# A fitted model's guesses for known or invented materials (not calculations)

Q: What does ML-HSE06 give for In on Mg's site in Mg3ZnO4 (Pmmm) (remark: further charges may be stable)?
A: The transition level ε(+/0) measured from the VBM is 4.78 eV.

Q: What does ML-HSE06 give for the Mg2Nb2O7(100) surface (P-1) (from the bulk band edges)?
A: The IP is 8.57 eV.

Task: estimate the ML-HSE06 + SOC result for the interface of Ga0.8125Al0.1875N with Zn0.875Mg0.125O on a (0001) GaN substrate (remark: this method failed a lab check).
Answer: conduction band step from Al0.1875Ga0.8125N to Mg0.125Zn0.875O -0.43 eV

Task: estimate the ML-r²SCAN result for ZnSi2O5 (C222_1).
Answer: predicted E_gap 4.68 eV

Task: estimate the ML-r²SCAN+rVV10 result for Cs3Ba2USe6 (Pmmn).
Answer: E_form -1.81 eV per atom

Q: What does ML-r²SCAN+rVV10 with HSE06 band edges give for BaAl2O4(0001) (P6_322) covered by Ra(100) (Im-3m) (remark: this method failed a lab check)?
A: The Schottky barrier height for electrons is 0.49 eV.

Q: What does ML-PBEsol give for Li6TlSn3 (P2_1/m)?
A: The predicted E_gap is 0.00 eV.

Q: What does ML-r²SCAN give for the (10-11) surface of NaBi2 (P6/mmm)?
A: The specific surface energy is 0.25 J m-2.

Task: estimate the ML-r²SCAN result for Al2GeO4 (Ama2).
Answer: CBM effective mass 1.02 mₑ

Q: What does ML-r²SCAN give for GaHfBO5 (P2_1/c)?
A: The hole eff. mass is 3.9 mₑ.

Task: estimate the ML-r²SCAN result for SrYPd4Si2 (P-6m2).
Answer: E_form -0.83 eV per atom

Task: estimate the ML-r²SCAN with HSE06 band edges result for the Si(110)/Pd3Sn interface (remark: this method failed a lab check).
Answer: Schottky barrier height for electrons 0.58 eV

Q: What does ML-r²SCAN give for the FrRb2SiF7(110) surface (P4/mbm)?
A: The specific surface energy is 0.24 J m-2.

Task: estimate the ML-r²SCAN+rVV10 result for a TiSe2 contact to single-layer MoSi2N4.
Answer: work per unit area to rigidly separate the interface 0.29 J m-2

Q: What does ML-r²SCAN+rVV10 give for the BiAlCl6(11-20) surface (P3m1)?
A: The specific surface energy is 0.17 J m-2.

Task: estimate the ML-PBEsol+U result for Sr2CoPdO4 (Pm) (remark: without LO-TO splitting).
Answer: maximum zone-center phonon frequency (no LO-TO splitting) 661 cm^-1